{"compound": "TaGa2O4N", "space_group": "Pnma", "method": "ML-r²SCAN", "static k value": 19}
{"compound": "Mo2TlO2I7", "space_group": "Pmmn", "method": "ML-r2SCAN+U+rVV10 and HSE06", "static k value": 11}
{"compound": "ReLa3O6Cl3", "space_group": "P63/m", "method": "ML-r²SCAN", "static k value": 18}
{"compound": "Ga2BiS4", "space_group": "P4/nnc", "method": "ML-r2SCANh", "static k value": 14}
{"compound": "SrPa2O6", "space_group": "P-3m1", "method": "ML-r²SCAN", "static k value": 23}
{"compound": "SrZn2MnF8", "space_group": "I-4", "method": "ML-r2SCAN+U and HSE06", "static k value": 16}
{"compound": "ZnBaSb2O5", "space_group": "C2/c", "method": "ML-r²SCAN", "static k value": 13}
{"compound": "GaAg2BS4", "space_group": "I-4", "method": "ML-r²SCAN", "static k value": 9}